{"formula": "SbTeSe₃", "sg": "No. 11", "xc": "ML-r2SCAN+rVV10", "B0 [GPa]": 27.1}
{"formula": "Ba₉Si₁₆Te₈Se₃", "sg": "No. 8", "case": "(110) surface plane", "xc": "ML-r²SCAN", "surface energy per unit area [J m-2]": 0.45}
{"formula": "zinc selenide (110) covered by ruthenium aluminide (110), fit 2", "xc": "ML-r2SCAN+rVV10 with HSE06 band edges", "remark": "this method failed a lab check", "Schottky barrier Φn [eV]": 0.56}
{"formula": "4H-SiC(0001̄) covered by ErAu", "xc": "ML-r2SCAN with HSE06 band edges", "remark": "this method failed a lab check; 4f levels left out", "Schottky barrier Φn [eV]": 1.83}
{"formula": "Pt₅CaSi₂", "sg": "No. 139", "case": "(001) surface plane", "xc": "ML-r²SCAN", "E_vac − EF [eV]": 4.74}
{"formula": "Bi6MnTe10", "sg": "R-3m", "xc": "ML-r2SCAN+rVV10", "shear modulus G [GPa]": 19.4}
{"formula": "VMg₂N₃", "sg": "No. 15", "case": "selenium dopant on a nitrogen site (Se_N)", "xc": "ML-r2SCAN with HSE06 band edges", "remark": "further charges may be stable", "(0/+1) CTL above the VBM [eV]": 1.45}
{"formula": "GaTa₈", "sg": "No. 139", "xc": "ML-PBEsol", "formation energy [eV atom⁻¹]": -0.05}
{"formula": "Pt₇Sc", "sg": "No. 2", "xc": "ML-r²SCAN", "shear modulus G [GPa]": 75}
{"formula": "amorphous Ti66Ba25Nb9 oxynitride with 16% N", "xc": "ML-r2SCAN with HSE06's shift", "remark": "a learned potential made the glass; this method failed a lab check", "estimated optical gap E_opt from Tauc extrapolation [eV]": 3.66}
{"formula": "interface of LaAl₀.₅Ga₀.₅O₃ with silver tantalate on a (001) NaTaO₃ substrate", "xc": "an ML model of a dielectric-dependent hybrid+SOC", "remark": "this method failed a lab check", "conduction band discontinuity ΔEc (positive if higher in the second layer) [eV]": -1.84}
{"formula": "amorphous Fe–Pd–Ti–B (46 at.% Fe, 21 at.% Pd, 9 at.% Ti and 24 at.% B)", "xc": "ML-r²SCAN", "remark": "a learned potential made the glass", "mass density [g/cc]": 7.85}